{"compound": "amorphous AlLaTaOx (Al:La:Ta = 56:24:20)", "method": "ML-r²SCAN+rVV10", "remark": "a learned potential made the glass", "Young's modulus [GPa]": 109}
{"compound": "amorphous Al17Sb10Se73", "method": "ML-r²SCAN+rVV10", "remark": "a learned potential made the glass", "Young's modulus [GPa]": 20.5}
{"compound": "amorphous Sn–Sb–Se (21 at.% Sn, 35 at.% Sb and 44 at.% Se)", "method": "ML-r²SCAN+rVV10", "remark": "a learned potential made the glass", "Young's modulus [GPa]": 26.3}
{"compound": "amorphous GeZrTaOx (Ge:Zr:Ta = 44:40:16)", "method": "ML-r²SCAN+rVV10", "remark": "a learned potential made the glass", "Young's modulus [GPa]": 89}
{"compound": "amorphous Fe–Ni–B–P (43 at.% Fe, 24 at.% Ni, 21 at.% B and 12 at.% P)", "method": "ML-r2SCAN", "remark": "a learned potential made the glass; the modulus is about 15% above a fully relaxed glass's", "Young's modulus [GPa]": 161}
{"compound": "amorphous Si69La31 oxide", "method": "ML-r²SCAN+rVV10", "remark": "a learned potential made the glass", "Young's modulus [GPa]": 70}
{"compound": "amorphous In–As–Se (65 at.% In, 15 at.% As and 20 at.% Se)", "method": "ML-r²SCAN+rVV10", "remark": "a learned potential made the glass", "Young's modulus [GPa]": 40.9}
{"compound": "amorphous Fe54Co26B20", "method": "ML-r2SCAN", "remark": "a learned potential made the glass; the modulus is about 15% above a fully relaxed glass's", "Young's modulus [GPa]": 177}
{"compound": "amorphous HfSrAlZrOx (Hf:Sr:Al:Zr = 46:43:5:6)", "method": "ML-r²SCAN+rVV10", "remark": "a learned potential made the glass", "Young's modulus [GPa]": 90}
{"compound": "amorphous Si33Ge15S52", "method": "ML-r²SCAN+rVV10", "remark": "a learned potential made the glass", "Young's modulus [GPa]": 24.5}
{"compound": "amorphous Zn73Si15Ti12 oxide", "method": "ML-r²SCAN+rVV10", "remark": "a learned potential made the glass", "Young's modulus [GPa]": 91}
{"compound": "amorphous Fe–Ta–P (87 at.% Fe, 3 at.% Ta and 10 at.% P)", "method": "ML-r2SCAN", "remark": "a learned potential made the glass; the modulus is about 15% above a fully relaxed glass's", "Young's modulus [GPa]": 147}
{"compound": "amorphous bismuth gallium oxide (Ga/(Bi+Ga) = 0.32)", "method": "ML-r²SCAN+rVV10", "remark": "a learned potential made the glass", "Young's modulus [GPa]": 50.2}
{"compound": "amorphous TeZrBNbOx (Te:Zr:B:Nb = 63:17:16:4)", "method": "ML-r²SCAN+rVV10", "remark": "a learned potential made the glass", "Young's modulus [GPa]": 52.2}
{"compound": "amorphous Mo41B59", "method": "ML-r2SCAN", "remark": "a learned potential made the glass; the modulus is about 15% above a fully relaxed glass's", "Young's modulus [GPa]": 285}
{"compound": "amorphous HfSiMgAlOx (Hf:Si:Mg:Al = 60:20:11:9)", "method": "ML-r²SCAN+rVV10", "remark": "a learned potential made the glass", "Young's modulus [GPa]": 129}
{"compound": "amorphous Si64Ba19Zr17 oxide", "method": "ML-r²SCAN+rVV10", "remark": "a learned potential made the glass", "Young's modulus [GPa]": 64}
{"compound": "amorphous SnZnWZrOx (Sn:Zn:W:Zr = 46:19:18:17)", "method": "ML-r²SCAN+rVV10", "remark": "a learned potential made the glass", "Young's modulus [GPa]": 103}
{"compound": "amorphous GeZnAlZrOx (Ge:Zn:Al:Zr = 65:16:13:6)", "method": "ML-r²SCAN+rVV10", "remark": "a learned potential made the glass", "Young's modulus [GPa]": 73}
{"compound": "amorphous aluminum zirconium oxide (Zr/(Al+Zr) = 0.09)", "method": "ML-r²SCAN+rVV10", "remark": "a learned potential made the glass", "Young's modulus [GPa]": 160}
{"compound": "amorphous BiTaTiOx (Bi:Ta:Ti = 53:34:13)", "method": "ML-r²SCAN+rVV10", "remark": "a learned potential made the glass", "Young's modulus [GPa]": 67}
{"compound": "amorphous Si-Al-B-O-N (cation ratio Si:Al:B = 44:28:28, N/(N+O) = 0.38)", "method": "ML-r²SCAN+rVV10", "remark": "a learned potential made the glass", "Young's modulus [GPa]": 126}
{"compound": "amorphous TiAlTaOx (Ti:Al:Ta = 70:19:11)", "method": "ML-r²SCAN+rVV10", "remark": "a learned potential made the glass", "Young's modulus [GPa]": 126}
{"compound": "amorphous Co–Y–Si (38 at.% Co, 15 at.% Y and 47 at.% Si)", "method": "ML-r2SCAN", "remark": "a learned potential made the glass; the modulus is about 15% above a fully relaxed glass's", "Young's modulus [GPa]": 147}